{"compound": "junction between β-(Al0.75Ga0.25)2O3 and β-Ga2O3, pseudomorphic on β-Al0.75Ga1.25O3(001)", "method": "an ML model of a dielectric-dependent hybrid + spin-orbit coupling", "remark": "this method failed a lab check", "conduction band offset ΔE_c (positive if lower in β-Al1.5Ga0.5O3) [eV]": -1.4}
{"compound": "junction between LaGaO3 and PbZr0.5Ge0.5O3, pseudomorphic on KTaO3(001)", "method": "an ML model of a dielectric-dependent hybrid + spin-orbit coupling", "remark": "this method failed a lab check", "conduction band offset ΔE_c (positive if lower in LaGaO3) [eV]": -1.5}
{"compound": "junction between CaSn0.75Ge0.25O3 and K0.5Ag0.5TaO3, pseudomorphic on YLuO3(001)", "method": "an ML model of a dielectric-dependent hybrid + spin-orbit coupling", "remark": "this method failed a lab check", "conduction band offset ΔE_c (positive if lower in CaSn0.75Ge0.25O3) [eV]": 0.0}
{"compound": "junction between BaHf0.25Ti0.75O3 and CaHfO3, pseudomorphic on SrTiO3(001)", "method": "an ML model of a dielectric-dependent hybrid + spin-orbit coupling", "remark": "this method failed a lab check", "conduction band offset ΔE_c (positive if lower in BaHf0.25Ti0.75O3) [eV]": 2.9}
{"compound": "junction between PbSnO3 and Y0.5Bi0.5Sc0.25In0.75O3, pseudomorphic on Sr0.5Pb0.5SnO3(001)", "method": "an ML model of a dielectric-dependent hybrid + spin-orbit coupling", "remark": "this method failed a lab check", "conduction band offset ΔE_c (positive if lower in PbSnO3) [eV]": 1.4}
{"compound": "junction between Ba0.5Sr0.5Zr0.25Sn0.75O3 and Sr0.5Pb0.5TiO3, pseudomorphic on YScO3(001)", "method": "an ML model of a dielectric-dependent hybrid + spin-orbit coupling", "remark": "this method failed a lab check", "conduction band offset ΔE_c (positive if lower in Ba0.5Sr0.5Zr0.25Sn0.75O3) [eV]": -1.1}
{"compound": "junction between PbZr0.25Ge0.75O3 and YScO3, pseudomorphic on SrTiO3(001)", "method": "an ML model of a dielectric-dependent hybrid + spin-orbit coupling", "remark": "this method failed a lab check", "conduction band offset ΔE_c (positive if lower in PbZr0.25Ge0.75O3) [eV]": 2.9}
{"compound": "junction between BiAl0.5Sc0.5O3 and SrHfO3, pseudomorphic on KTaO3(001)", "method": "an ML model of a dielectric-dependent hybrid + spin-orbit coupling", "remark": "this method failed a lab check", "conduction band offset ΔE_c (positive if lower in BiAl0.5Sc0.5O3) [eV]": 2.0}
{"compound": "junction between PbSnO3 and BaHf0.25Ti0.75O3, pseudomorphic on BaTiO3(001)", "method": "an ML model of a dielectric-dependent hybrid + spin-orbit coupling", "remark": "this method failed a lab check", "conduction band offset ΔE_c (positive if lower in PbSnO3) [eV]": -0.2}
{"compound": "BiInO3/KTa0.75Nb0.25O3 on GdScO3(001)", "method": "an ML model of a dielectric-dependent hybrid + spin-orbit coupling", "remark": "this method failed a lab check", "conduction band offset ΔE_c (positive if lower in BiInO3) [eV]": -0.9}
{"compound": "junction between β-La0.75In0.5Ga0.75O3 and β-AlGaO3, pseudomorphic on β-Al0.5Ga1.5O3(−201)", "method": "an ML model of a dielectric-dependent hybrid + spin-orbit coupling", "remark": "this method failed a lab check", "conduction band offset ΔE_c (positive if lower in β-La0.75In0.5Ga0.75O3) [eV]": 0.5}
{"compound": "LaAl0.75Y0.25O3/CaSnO3 on K0.5Ag0.5TaO3(001)", "method": "an ML model of a dielectric-dependent hybrid + spin-orbit coupling", "remark": "this method failed a lab check", "conduction band offset ΔE_c (positive if lower in LaAl0.75Y0.25O3) [eV]": -2.1}
{"compound": "junction between β-Al0.5In0.5GaO3 and β-(Al0.625Ga0.375)2O3, pseudomorphic on β-Al0.25Ga1.75O3(001)", "method": "an ML model of a dielectric-dependent hybrid + spin-orbit coupling", "remark": "this method failed a lab check", "conduction band offset ΔE_c (positive if lower in β-Al0.5In0.5GaO3) [eV]": 1.2}
{"compound": "junction between KTaO3 and LaAl0.25Sc0.75O3, pseudomorphic on SrTiO3(001)", "method": "an ML model of a dielectric-dependent hybrid + spin-orbit coupling", "remark": "this method failed a lab check", "conduction band offset ΔE_c (positive if lower in KTaO3) [eV]": 2.8}
{"compound": "KSbO3/BiGa0.5Lu0.5O3 on KTaO3(001)", "method": "an ML model of a dielectric-dependent hybrid + spin-orbit coupling", "remark": "this method failed a lab check", "conduction band offset ΔE_c (positive if lower in KSbO3) [eV]": 3.2}
{"compound": "β-Al0.75In0.25GaO3/β-Al0.75Ga1.25O3 on β-AlGaO3(010)", "method": "an ML model of a dielectric-dependent hybrid + spin-orbit coupling", "remark": "this method failed a lab check", "conduction band offset ΔE_c (positive if lower in β-Al0.75In0.25GaO3) [eV]": 0.3}